Machine-learning estimates, not calculations

With surrogate r²SCAN+rVV10, we obtain for CoAl(110) on a Ti2N(101) substrate (remark: this method has passed no lab check, and failed one on pairs that react) a separation work of 3.1 J/m2. With surrogate r²SCAN+rVV10, we obtain for P4/nmm BaZrN2(001) on a P4/nmm SmSF(001) substrate an ideal work of separation (W_sep) of 0.6 J/m2. With surrogate r²SCAN+rVV10, we obtain for V(110) on Si2N2O(010) (sinoite structure) (remark: this method failed its lab check) a separation work of 3.1 J/m2. With surrogate r²SCAN+rVV10, we obtain for Sr(111) on a Li2O(111) substrate (remark: this method failed a lab check: a work of adhesion's change between two substrates) a separation work of 0.3 J/m2. Calculations on Fd-3m ZrMo2(110) on a Cmcm BaPd(010) substrate with surrogate r²SCAN+rVV10 yield an ideal work of separation (W_sep) of 1.9 J/m2. With surrogate r²SCAN+rVV10, we obtain for Cmce P(010) on a Fm-3m BaS(100) substrate an ideal work of separation (W_sep) of 0.5 J/m2. With surrogate r²SCAN+rVV10, we obtain for F-43m AlSb(110) on a R-3m Sr3P2O8(01-12) substrate an ideal work of separation (W_sep) of 0.5 J/m2. With surrogate r²SCAN+rVV10, we obtain for P6_3/mcm Y5Ge3(0001) on a P-3m1 La2O2Se(0001) substrate (remark: this method failed a lab check: work of separation) an ideal work of separation (W_sep) of 1.5 J/m2. Calculations on Pnma Ir2Si(010) on a Cmcm ZrSi2(010) substrate with surrogate r²SCAN+rVV10 yield an ideal work of separation (W_sep) of 4.9 J/m2. With surrogate r²SCAN+rVV10, we obtain for Cu3Au(111) on a Si-terminated V3Si(111) substrate (remark: this method has passed no lab check, and failed one on pairs that react) a separation work of 3.2 J/m2. Calculations on P63/mmc Ta3AlC2(0001) on R-3m PtCoO2(01-12) with surrogate r²SCAN+rVV10 yield an ideal work of separation (W_sep) of 4.2 J/m2. With surrogate r²SCAN+rVV10, we obtain for Fm-3m NiSi2(110) on a P6/mmm TiB2(0001) substrate an ideal work of separation (W_sep) of 4.7 J/m2.